Output of a DFT surrogate

When amorphous As17Ga22Ge37S24 is calculated with ML-HSE06 (remark: a learned potential made the glass), the predicted gap without tail states is 1.84 eV.
We ran ML-r2SCAN+D3 on amorphous Sb16Si18Te66 (remark: a learned potential made the glass) and found that its predicted gap without tail states is 1.19 eV.
When amorphous Si0.55Sc0.34Ti0.11O1.83 is calculated with ML-HSE06 (remark: a learned potential made the glass), the predicted gap with tail states is 4.76 eV.
When amorphous Si58Ta28Y14 oxynitride with 22% N is calculated with ML-r2SCAN (remark: a learned potential made the glass), the predicted gap with tail states is 2.90 eV.
We ran ML-HSE06 on amorphous Sr38Al31Si17Ta14 oxide (remark: a learned potential made the glass) and found that its predicted gap with tail states is 5.24 eV.
When amorphous Y63Al30Si7 oxide is calculated with ML-HSE06 (remark: a learned potential made the glass), the predicted gap with tail states is 5.15 eV.
We ran ML-r2SCAN on amorphous Sb53Mg47 oxynitride with 10% N (remark: a learned potential made the glass) and found that its predicted gap with tail states is 2.55 eV.
When amorphous S14Se86 is calculated with ML-r2SCAN+D3 (remark: a learned potential made the glass), the predicted gap without tail states is 1.71 eV.